Estimates, from a fitted model

For each compound: ML-estimated static dielectric constant; ML-estimated band gap energy [eV]; ML-estimated highest zone-center phonon frequency [cm⁻¹]; ML-estimated thermal conductivity [W/(m K)]; ML-estimated average volume per atom [Å³ per atom]
YbPO3 10.1 2.68 941 4.45 13.2
NaMoBiWO8 25.8 3.03 952 1.43 13.5
CCrO3 7.9 3.28 1462 9.6 9.4
CoMoWO6 [P21212] 18.2 1.70 886 3.72 11.0
BaSr4O5 [C2/m] 18.8 4.89 353 2.75 17.8
Ba2PrVO6 21.0 3.02 831 1.75 16.5
Sr3LaNb3S12 24.1 1.73 432 0.74 23
Co0.06Fe0.94Cr2S4 21.8 0.98 382 2.78 17.7
Al0.94B0.06N 9.6 5.92 857 22.1 10.2
LiNbCoO4 16.3 2.61 818 2.17 10.8
MgLiNbO4 12.5 4.47 809 2.82 10.8
Na3B5SeO8 6.1 4.46 1505 2.64 12.2
KLi2Si12B3O30 5.5 7.95 1365 2.43 12.1
Ca1.5Zn1.5MgO4 [Fm-3m] 16.2 4.73 619 3.18 11.4
V1.95Ho0.05O5 19.4 2.15 1026 3.14 12.9
PrYO3 23.2 5.32 599 2.38 14.8